Machine-learning estimates, not calculations

hexagonal Cd(10-10) on top of hexagonal VB2(10-11) by ML-r2SCAN+rVV10 => interfacial work of separation 1.5 J/m²
Ni(001)/Ti-terminated Mn5Si3-type Ti5Si3(0001) by ML-r2SCAN+rVV10 (remark: this method has passed no lab check, and failed one on pairs that react) => interfacial work of separation 4.77 J/m²
L21 Co2FeAl(110) on top of cubic ZnGa2O4(110) by ML-r2SCAN+rVV10 (remark: this method failed a lab check: work of separation) => interfacial work of separation 1.77 J/m²
hexagonal Ta3AlC2(0001) on top of AlB2-type YbSi2(10-11) by ML-r2SCAN+rVV10 => interfacial work of separation 3.62 J/m²
P63/mmc MoS2(0001) on P63/mmc Li3As(0001) by ML-r2SCAN+rVV10 => interfacial work of separation 0.45 J/m²
Re(0001)/C49-type HfSi2(101) by ML-r2SCAN+rVV10 (remark: this method has passed no lab check, and failed one on pairs that react) => interfacial work of separation 3.72 J/m²
I4/mmm Mn2Au(110) on Im-3m Na(100) by ML-r2SCAN+rVV10 => interfacial work of separation 1.05 J/m²
P63/mmc Mg(0001) on P63/mmc Zr2N2S(0001) by ML-r2SCAN+rVV10 (remark: this method failed a lab check: work of separation) => interfacial work of separation 1.02 J/m²
Pm-3m HoHg(100) on Pnma Ir2Si(100) by ML-r2SCAN+rVV10 => interfacial work of separation 4.47 J/m²
cubic YPt3(111) on top of cubic BaSnO3(100) by ML-r2SCAN+rVV10 (remark: this method failed a lab check: work of separation) => interfacial work of separation 2.12 J/m²
P3112 V6C5(0001) on R3m InSe(0001) by ML-r2SCAN+rVV10 (remark: this method failed a lab check: work of separation) => interfacial work of separation 1.13 J/m²
bcc Na(100) on top of zinc-blende AlSb(100) by ML-r2SCAN+rVV10 (remark: this method failed a lab check: work of separation) => interfacial work of separation 1.16 J/m²
fluorite-type HgF2(110) on top of monoclinic Sb2AsS2(20-1) by ML-r2SCAN+rVV10 => interfacial work of separation 0.79 J/m²
orthorhombic Ti3B4(001) on top of rutile IrO2(100) by ML-r2SCAN+rVV10 => interfacial work of separation 5.5 J/m²
L12 NbRh3(100) on top of orthorhombic Sr2Sn(001) by ML-r2SCAN+rVV10 (remark: this method failed a lab check: work of separation) => interfacial work of separation 2.49 J/m²
Pnnm OsSb2(010) on Fm-3m KCl(100) by ML-r2SCAN+rVV10 => interfacial work of separation 0.24 J/m²
Sc(0001) on Ta2O5(110) (B-type pentoxide structure) by ML-r2SCAN+rVV10 (remark: this method failed a lab check: a work of adhesion's change between two substrates) => interfacial work of separation 2.75 J/m²
tetragonal WB(112) on top of cubic Sc3InN(100) by ML-r2SCAN+rVV10 => interfacial work of separation 4.16 J/m²
Fm-3m AcH2(111) on Pm-3m Ni3Si(110) by ML-r2SCAN+rVV10 => interfacial work of separation 2.99 J/m²
hexagonal MnAs(10-10) on top of tetragonal Ba2ZrO4(001) by ML-r2SCAN+rVV10 (remark: this method failed a lab check: work of separation) => interfacial work of separation 0.47 J/m²
R-3 Mo3Te4(10-11) on I4/mmm Ca4P2O(001) by ML-r2SCAN+rVV10 (remark: this method failed a lab check: work of separation) => interfacial work of separation 0.74 J/m²
trigonal BaMg2As2(0001) on top of orthorhombic GeSe(100) by ML-r2SCAN+rVV10 => interfacial work of separation 0.6 J/m²
R-3m Y2C(10-14) on Fd-3m LiGa(110) by ML-r2SCAN+rVV10 => interfacial work of separation 1.5 J/m²
hexagonal NbN(10-10) on top of α2-Ti3Al(0001) by ML-r2SCAN+rVV10 => interfacial work of separation 4.09 J/m²